Surrogate-model predictions (not first-principles results):

InCdF5(1 0 1) surface (C2/c), from the bulk band edges
functional: ML-r2SCAN meta-GGA
VBM depth below vacuum: 9.2 eV

a-ZrO2/ReSr interface
functional: ML-r2SCAN meta-GGA
remark: a learned potential made the glass; this method failed a lab check
effective work function: 3.5 eV

Lu0.48Hf0.44Ti0.08O1.76 glass
functional: ML-r2SCAN+rVV10
remark: a learned potential made the glass
formation energy: -3.7 eV per atom

HfMn2(01-12) surface (P-3m1)
functional: ML-r2SCAN meta-GGA
DFT-r2SCAN adsorption energy of atomic hydrogen: -1.0 eV

ZnMg2P2 (P3m1), Li_Zn center, in the growth that favours it most
functional: ML-r2SCAN with HSE06 band edges
remark: further charges may be stable
formation energy for E_F in the middle of the band gap: 0.1 eV

Zn6CuPd2 (P6/mmm)
functional: ML-r2SCAN meta-GGA
ΔH_f: -0.3 eV per atom

Ba20OSe19(0 0 1) surface (P-1)
functional: ML-RPBE
ΔE_H (RPBE): 0.4 eV

P6/mmm LaZn5(11-21) on Pmmn CrSBr(001)
functional: ML-r2SCAN+rVV10 with HSE06 band edges
remark: this method failed a lab check
n-type Schottky barrier: 0.3 eV